A fitted model's guesses for real and hypothetical materials (not calculations).

| Crystal | Space group | Case | Functional | Remark | Result |
|---|---|---|---|---|---|
| amorphous Te70As13Sb11Se6 | - | - | an ML model of a learned potential | - | density 5.7 g cm⁻³ |
| amorphous Sb85As12Ge3 | - | - | an ML model of a learned potential | - | density 5.7 g cm⁻³ |
| NdAgCl4 | P4/nbm | - | ML-r²SCAN+rVV10 | - | electron effective mass m* 0.9 m_e |
| amorphous SiO2-Al2O3-B2O3 (molar ratio 68.4:17.8:13.8) | - | - | ML-r²SCAN+rVV10 | a learned potential made the glass | elastic modulus (E) 64 GPa |
| Nb(110) contact to TiS3 monolayer | - | - | ML-r²SCAN+rVV10 with HSE06 band edges | this method failed a lab check | n-type barrier height -0.1 eV |
| Ca4La2Sb3O2 | I4/mmm | (110) surface | ML-r2SCAN | - | vacuum work function 2.3 eV |
| BeAs2 | C2/c | B on As's site | ML-r²SCAN with HSE06 band edges | further charges may be stable | transition level ε(+1/0) measured from the VBM 0.0 eV |
| Ta4AlIr3 | P63/mmc | neutral Ta-site vacancy (V_Ta), Ta-rich | ML-r2SCAN | - | formation energy E_f 1.9 eV |
| amorphous Si0.53Ba0.47O0.7N0.55 | - | - | ML-r²SCAN+rVV10 | a learned potential made the glass | formation energy -2.3 eV per atom |
| SnAg4Al8 | I4/mmm | - | ML-r2SCAN | - | estimated band-gap energy 0.0 eV |
| K2Ba6Tl4O9 | Pmma | (001)-oriented surface | ML-r2SCAN | - | ionization energy 3.2 eV |
| Zr(0001) on SiC(11−20) (4H structure) | - | - | ML-r²SCAN+rVV10 with HSE06 band edges | - | n-type barrier height 1.4 eV |
| orthorhombic bismuth orthotantalate | - | substitutional Na on the Bi site (Na_Bi), in the growth that favours it most | ML-r²SCAN with HSE06 band edges | further charges may be stable | defect formation energy E^f for a mid-gap Fermi level 0.7 eV |
| amorphous Ge44As29Sb27 | - | - | ML-r²SCAN with HSE06's shift | a learned potential made the glass; this method failed a lab check | estimated E_Tauc 0.3 eV |
| amorphous Sb63In17As14Al6 oxide | - | - | ML-r2SCAN | a learned potential made the glass | DC dielectric constant 14 |
| Ag(111)–V2C(110) (ζ-Fe2N structure) interface | - | - | ML-r²SCAN+rVV10 | this method failed a lab check | separation work 2.5 J/m2 |
| GaN channel with an a-Al0.8La0.2O1.09N0.27 dielectric | - | - | ML-r²SCAN with hybrid band edges | a learned potential made the glass; this method failed a lab check | electron tunneling barrier 2.0 eV |
| SnRuS | P21/c | - | ML-r2SCAN | - | shear modulus 61 GPa |
| CsRuO4 | Pbcn | - | ML-r²SCAN+rVV10 | - | estimated band-gap energy 0.4 eV |
| Ru deposited on AlAs(001) | - | - | ML-r2SCAN | - | interface energy 1.4 J/m2 |
| Cs2SrF4 | Pbam | - | ML-r2SCAN | - | bulk elastic modulus 31 GPa |
| amorphous Bi2O3-doped Na2O (10 mol% Bi2O3) | - | - | ML-r2SCAN | a learned potential made the glass | DC dielectric constant 10 |
| AgAlSeS | I-4 | neutral Ag-site vacancy (V_Ag), Ag-rich | ML-r²SCAN+rVV10 | - | formation energy E_f 1.0 eV |
| Fm-3m NaI(100) on R-3m MgAl2Se4(0001) | - | - | ML-r²SCAN+rVV10 with HSE06 band edges | - | E_v(NaI) - E_v(MgAl2Se4) -0.7 eV |
| Ca2Zn3Ni3Te8 | P-4m2 | - | ML-PBEsol | - | bulk elastic modulus 47 GPa |
| Mg4Ta6Re6InGeN9 | P1 | (1-10)-oriented surface | an ML model of the study of adsorption in HSE06 (starting from r²SCAN's structures) | - | C adsorption energy (HSE06) 2.0 eV |
| MgBe3Te4 | Pm | - | ML-r²SCAN+rVV10 | - | shear modulus 28 GPa |
| SnNiO3 | R3c | neutral O vacancy, O-rich | ML-r2SCAN | - | formation energy E_f 4.1 eV |
| YB12 deposited on GaP(110) | - | - | ML-r2SCAN | - | interface energy 1.6 J/m2 |
| Y3Pd12Ga | P4/mmm | (103)-oriented surface | ML-r²SCAN+rVV10 | - | surface energy σ 1.8 J/m2 |
| Re2N | P63/mmc | (0001)-oriented surface | ML-LDA | - | surface energy σ 1.6 J/m2 |
| HoRhO3 perovskite | - | (105)-oriented surface | ML-r2SCAN | - | surface energy σ 2.0 J/m2 |